Estimates, from a fitted model

Columns: ML-estimated linear thermal expansion coefficient [10⁻⁶ K⁻¹]; ML-estimated melting point [K]; ML-estimated heat conductivity [W/(m K)]; ML-estimated elastic modulus [GPa]
BSiMo₂ = 7.5 2296 33.8 379
NaMo₂H₃O₈ = 24.5 715 2.03 48.2
GdMn₂O₂(PO₄) = 9.0 1707 1.97 122
Na₄SnS₃O₁₂ = 22.7 980 1.39 51
FeNi2H6 = 17.3 849 20.0 162
NaCaCl3 = 30.2 855 1.57 31.7
LaTiGe2Ir2 = 9.7 1842 2.02 168
SrHfIn2Se6 = 11.8 1277 0.62 48.0